Compound; Symmetry; Case; Theory; Remark; Result
Au(100) contact to ML MoTe₂; -; -; ML-r2SCAN+rVV10; -; unrelaxed work of separation 0.86 J/m²
amorphous 73.4SiO₂-20.2MgO-6.4Sc₂O₃ (mol%); -; -; ML-r2SCAN meta-GGA; a learned potential made the glass; formation energy -3.00 eV/atom
Mg3V2Hg4Ge4O20; R-3m; -; ML-r2SCAN meta-GGA; -; electronic permittivity by r2SCAN 4.52
AlAgRhSc; P6₃/m, hexagonal; -; ML-HSE06 hybrid DFT; -; predicted band gap 0.00 eV
Ag(001) in contact with rock salt-type KBr(001); -; -; ML-r2SCAN+rVV10 with HSE06 band edges; -; electron barrier 2.16 eV
Cs2UO2(V2O7); Pmmn; interstitial Cs, in the growth that favours it most; ML-r2SCAN with HSE06 band edges; further charges may be stable; formation energy with Fermi level in mid gap 0.25 eV
LiC₆; Cmmm, orthorhombic; neutral vacancy on the C sublattice, in the carbon-rich limit; ML-r2SCAN meta-GGA; -; formation energy 2.86 eV
Ge₂Si; P4₂/ncm, tetragonal; -; ML-r2SCAN meta-GGA; -; shear modulus 56 GPa
(112̄2) Ag₂Cu₂Al₈Pa surface; P3m1, trigonal; -; ML-r2SCAN meta-GGA; -; work function 4.16 eV
orthorhombic YGe(111) contact to cubic ZnS(110); -; -; ML-r2SCAN+rVV10 with HSE06 band edges; this method failed a lab check; electron barrier 1.23 eV
LaKSe₂; R3̄m, rhombohedral; C atom occupying a Se lattice site; an ML model of the study of a defect (r2SCAN+rVV10, against HSE06's band edges, with one trapped carrier's self-interaction removed); further charges may be stable; defect's formation energy in mid-gap, under the growth that favours it 3.55 eV
Au2GeS3; Cmc21; -; ML-r2SCAN meta-GGA; -; electronic permittivity by r2SCAN 6.78